# Neural-network predictions for materials that may not exist

We ran ML-r²SCAN on intermetallic HfPdAgAl (space group F-43m) and found that its plasma frequency is 4.38 eV.
When SrFeAuP (space group P4/nmm) is calculated with ML-r²SCAN, the plasma frequency is 2.56 eV.
We ran ML-r²SCAN on intermetallic Ca<sub>2</sub>Pd<sub>3</sub>Ga<sub>2</sub> (space group C2/m) and found that its plasma frequency is 4.36 eV.
We ran ML-r²SCAN on intermetallic Hf<sub>4</sub>Ir<sub>3</sub> (space group I-43m) and found that its plasma frequency is 2.17 eV.
We ran ML-r²SCAN on Ba<sub>8</sub>AuAs<sub>2</sub> (barium gold arsenide) (space group C2/m) and found that its plasma frequency is 1.21 eV.
When Bi<sub>3</sub>Sn<sub>9</sub>Ga<sub>12</sub>La<sub>2</sub>Ca<sub>4</sub> (space group R-3m) is calculated with ML-r²SCAN, the plasma frequency is 2.77 eV.
We ran ML-r2SCAN, from the Fermi surface on intermetallic MgHfRhZn (space group P-62m) and found that its ⟨ħω_p⟩ is 4.04 eV.
We ran ML-r²SCAN on intermetallic CaHf<sub>2</sub>Zn (space group I4/mmm) and found that its plasma frequency is 3.00 eV.
We ran ML-r2SCAN, from the Fermi surface on Ca2Ta15O32 (space group R-3) and found that its ⟨ħω_p⟩ is 0.53 eV.
When intermetallic Lu<sub>2</sub>NiMg (space group P4/mmm) is calculated with ML-r2SCAN, from the Fermi surface, the ⟨ħω_p⟩ is 4.75 eV.
We ran ML-r²SCAN on Y2ScRh3 (space group Cmmm) and found that its plasma frequency is 4.54 eV.
When Mg4PtAg3 (space group P4/mmm) is calculated with ML-r²SCAN, the plasma frequency is 7.48 eV.
We ran ML-r²SCAN on Y2PtIn (space group I-4) and found that its plasma frequency is 2.21 eV.
We ran ML-r²SCAN on intermetallic Y<sub>3</sub>IrPt<sub>18</sub>Rh<sub>2</sub> (space group P4/mmm) and found that its plasma frequency is 3.62 eV.
We ran ML-r²SCAN on CaLaCuGe<sub>3</sub> (calcium lanthanum copper germanide) (space group Fmmm) and found that its plasma frequency is 2.99 eV.
When Zr<sub>3</sub>Rh<sub>4</sub>P<sub>4</sub> (zirconium rhodium phosphide) (space group Immm) is calculated with ML-r²SCAN, the plasma frequency is 2.61 eV.